# Approximate values from a learned model for possibly hypothetical materials

With ML-r2SCAN+rVV10, we obtain for Nb7V8SiO32 in P1, no. 1 a cohesive energy with spin-orbit coupling of 6.59 eV/atom.

With ML-DFT (r2SCAN), we obtain for VCuZnAl in P-3m1, no. 164 a cohesive energy with spin-orbit coupling of 3.60 eV/atom.

With ML-DFT (r2SCAN), we obtain for MoPd4Au5 in C2/m a cohesive energy with spin-orbit coupling of 4.08 eV/atom.

Calculations on CaPt3Sn in Cmcm, no. 63 with ML-DFT (r2SCAN) yield a cohesive energy with spin-orbit coupling of 4.83 eV/atom.

With ML-DFT (r2SCAN), we obtain for ScAg8In2 in P321, no. 150 a cohesive energy with spin-orbit coupling of 3.02 eV/atom.

With ML-DFT (r2SCAN), we obtain for Y2Hf3 in P-1, no. 2 a cohesive energy with spin-orbit coupling of 5.17 eV/atom.

Calculations on ZnVPd6 in P4/mmm, no. 123 with ML-DFT (r2SCAN) yield a cohesive energy with spin-orbit coupling of 4.20 eV/atom.

With ML-DFT (r2SCAN), we obtain for CaIrScIn in C2/m, no. 12 a cohesive energy with spin-orbit coupling of 4.33 eV/atom.

With ML-DFT (r2SCAN), we obtain for ZrTiInIr in F-43m a cohesive energy with spin-orbit coupling of 5.28 eV/atom.

Calculations on HfZrZnAl in I-4m2 with ML-DFT (r2SCAN) yield a cohesive energy with spin-orbit coupling of 4.50 eV/atom.

Calculations on Zr4SiNi6Ge in R-3m, no. 166 with ML-DFT (r2SCAN) yield a cohesive energy with spin-orbit coupling of 5.48 eV/atom.

Calculations on Sc12Ni6Au in Im-3 with ML-DFT (r2SCAN) yield a cohesive energy with spin-orbit coupling of 4.55 eV/atom.

With ML-DFT (r2SCAN), we obtain for LaNi3SnPd3Rh16 in R3m, no. 160 a cohesive energy with spin-orbit coupling of 5.01 eV/atom.

Calculations on Ti3Mn3Ag2Au4 in Fm-3m, no. 225 with ML-DFT (r2SCAN) yield a cohesive energy with spin-orbit coupling of 3.92 eV/atom.

Calculations on Sc2In4Te3Se3 in I4/mmm with ML-r2SCAN+rVV10 yield a cohesive energy with spin-orbit coupling of 3.64 eV/atom.

Calculations on BaWO3F2 in P21, no. 4 with ML-DFT (r2SCAN) yield a cohesive energy with spin-orbit coupling of 6.02 eV/atom.